ML-r²SCAN, quasi-harmonic to first order gives L12 Rh3Ti a direction-averaged linear expansion coefficient αL(300 K) computed with the r2SCAN functional of 8.8 ppm/K.